Estimates, from a fitted model

# ML-estimated bandgap [electron volts]; ML-estimated room-temperature thermal conductivity [W/(m K)]
CsCu$_{2}$H$_{0.05}$Br$_{2.95}$ | 3.89 0.310
V$_{2}$Te$_{1.92}$Se$_{0.08}$O$_{9}$ | 2.17 1.72
Li$_{0.9}$Ag$_{0.1}$ZnSb | 0.68 1.97
Ag1 Hg1 Sb1 Se3 | 1.20 0.306
potassium gallium disulfide | 3.65 2.77
Cs6 Mg1 Te4 | 2.76 0.488
Cu1 Ga1 Ge1 Pt5 Se8 | 0.76 1.49
In1 La3 O6 | 4.36 3.36